LaScO3–BiGa0.5In0.5O3 heterointerface, coherently strained to (001)-oriented BaZr0.5Ti0.5O3
functional: an ML model of a dielectric-dependent hybrid + spin-orbit coupling
remark: this method failed a lab check
electron barrier from the first layer into the second layer: -2.0 eV

a-SiO2/a-HfO2 interface with Mo–Sc oxide interlayer (cation ratio 75:25)
functional: ML-r²SCAN
remark: a learned potential made the glass; this method failed a lab check; the HfO2 is largely crystalline
gate threshold voltage shift: -0.20 V

a-SiO2/a-HfO2 interface with Gd–Ta oxide interlayer (cation ratio 50:50)
functional: ML-r²SCAN
remark: a learned potential made the glass; this method failed a lab check; the HfO2 is largely crystalline
gate threshold voltage shift: -0.21 V

GaAs/GaAs0.375Sb0.625 on GaAs(001)
functional: ML-HSE06 + spin-orbit coupling
remark: this method failed a lab check
electron barrier from the first layer into the second layer: 0.2 eV

LaRuGeSi in P21/m
functional: ML-HSE06
predicted energy band gap: 0.0 eV

Fe4Ni5 in Immm
functional: ML-r²SCAN
resistivity ρ at 300 K: 3.3 μΩ-cm

monolayer WSSe (Se side down) on HfN(100)
functional: ML-r2SCAN+rVV10 with HSE06 band edges
remark: this method failed a lab check
electron injection barrier: 0.4 eV

In0.875Al0.125Sb–CdTe heterointerface, coherently strained to (001)-oriented InSb
functional: ML-HSE06 + spin-orbit coupling
remark: this method failed a lab check
hole barrier from the first layer into the second layer: 0.6 eV

Ru(0001) on an α-cristobalite-structured SiO2(111) substrate
functional: ML-r2SCAN+rVV10 with HSE06 band edges
electron injection barrier: 4.7 eV

Ba0.5Pb0.5Zr0.5Ge0.5O3/Ca0.5Pb0.5SnO3 on SrSnO3(001)
functional: an ML model of a dielectric-dependent hybrid + spin-orbit coupling
remark: this method failed a lab check
electron barrier from the first layer into the second layer: -1.0 eV

C17H15VSeO6 in C2/c
functional: ML-r2SCAN+rVV10
average electron effective mass: 14 m0

InSb–amorphous Y0.7Al0.3O1.09N0.27 interface
functional: ML-r2SCAN with hybrid band edges
remark: a learned potential made the glass; this method failed a lab check
CBO (insulator minus the semiconductor): 2.8 eV

a-AlHfSiOxNy (Al:Hf:Si = 55:36:9, O:N = 50:50)
functional: ML-r2SCAN with HSE06's shift
remark: a learned potential made the glass; this method failed a lab check
predicted Tauc band gap: 3.9 eV

rock-salt NdN(100) on a fcc Pb(100) substrate
functional: ML-r2SCAN+rVV10
remark: this method failed a lab check
work of interfacial separation: 0.9 J/m2

WSO6 in P21
functional: ML-r²SCAN
shear elastic modulus: 30 GPa

Pd2Zn3 in I4/mmm
functional: ML-r²SCAN
resistivity ρ at 300 K: 6 μΩ-cm